## Mo2N(101) (anti-anatase structure) covered by Pd(001)
ML-r2SCAN+rVV10 results
remark: this method failed a lab check
work of separation W_sep: 3.67 J m-2